{"formula": "GeTi7O16", "sg": "P3_121, no. 152", "xc": "ML-r²SCAN", "average linear thermal expansion coefficient at 300 K [ppm/°C]": 6.5}